Compound, Space group, Theory, Predicted absorption edge offset above Eg [eV]
orthorhombic ZnCd2CoTe4, Imm2, ML-r2SCAN+rVV10 shifted to the HSE06 gap, 0.135